Within ML-r2SCAN+rVV10 with HSE06 band edges, AlP(100) [F-43m] on top of InTaO4(110) [P2/c] is found to have a ΔE_v (AlP relative to InTaO4) of 3.0 eV.
NaI(100) [Fm-3m] on top of LaP(100) [Fm-3m] was studied in ML-r2SCAN+rVV10 with HSE06 band edges, where its ΔE_v (NaI relative to LaP) equals -2.2 eV.
MgBr2(0001) [P-3m1] on top of Bi2O2Se(112) [I4/mmm] was studied in ML-r2SCAN+rVV10 with HSE06 band edges, where its ΔE_v (MgBr2 relative to Bi2O2Se) equals -2.8 eV.
P42/mnm FeF2(001) on R-3 ZnSnF6(01-12) was studied in ML-r2SCAN+rVV10 with HSE06 band edges, where its ΔE_v (FeF2 relative to ZnSnF6) equals 4.2 eV.
Within ML-r2SCAN+rVV10 with HSE06 band edges, Ar(111) [Fm-3m] on top of NiWO4(010) [P2/c] is found to have a ΔE_v (Ar relative to NiWO4) of -3.7 eV.
Within ML-r2SCAN+rVV10 with HSE06 band edges, CaO(100) [Fm-3m] on top of CaTiO3(001) [Pnma] is found to have a ΔE_v (CaO relative to CaTiO3) of 1.0 eV.
Pnma GeSe(001) on Pnma MgB4(101), fit 2 was studied in ML-r2SCAN+rVV10 with HSE06 band edges, where its ΔE_v (GeSe relative to MgB4) equals -0.8 eV.
Within ML-r2SCAN+rVV10 with HSE06 band edges, AlF3(0001) [R-3c] on top of La2O2S(0001) [P-3m1] is found to have a ΔE_v (AlF3 relative to La2O2S) of -5.4 eV.
Ba2SnO4(001) [I4/mmm] on top of SnSe2(0001) [P-3m1] was studied in ML-r2SCAN+rVV10 with HSE06 band edges, where its ΔE_v (Ba2SnO4 relative to SnSe2) equals 0.3 eV.
Within ML-r2SCAN+rVV10 with HSE06 band edges, Gd3BiO3(100) [C2/m] on top of BeTe(100) [F-43m] (remark: 4f levels left out) is found to have a ΔE_v (Gd3BiO3 relative to BeTe) of 1.6 eV.
Within ML-r2SCAN+rVV10 with HSE06 band edges, LiAlGe(110) [F-43m] on top of SrS(100) [Fm-3m] is found to have a ΔE_v (LiAlGe relative to SrS) of 2.7 eV.
Within ML-r2SCAN+rVV10 with HSE06 band edges, K2SnCl6(110) [Fm-3m] on top of InGaSb2(100) [P-4m2] [zincblende (110)] is found to have a ΔE_v (K2SnCl6 relative to InGaSb2) of -3.7 eV.
Within ML-r2SCAN+rVV10 with HSE06 band edges, P-3m1 MgBr2(0001) on F-43m BeSe(111)A, fit 2 is found to have a ΔE_v (MgBr2 relative to BeSe) of -2.9 eV.
AuI(001) [P42/ncm] on top of GdVO4(110) [I41/amd] was studied in ML-r2SCAN+rVV10 with HSE06 band edges (remark: 4f levels left out), where its ΔE_v (AuI relative to GdVO4) equals 3.4 eV.
Ag3AsS4(010) [Pmn21] on top of HfS2(0001) [P-3m1] was studied in ML-r2SCAN+rVV10 with HSE06 band edges, where its ΔE_v (Ag3AsS4 relative to HfS2) equals 0.7 eV.
BaMg2Sb2(0001) [P-3m1] on top of CoSb3(110) [Im-3] was studied in ML-r2SCAN+rVV10 with HSE06 band edges, where its ΔE_v (BaMg2Sb2 relative to CoSb3) equals -0.3 eV.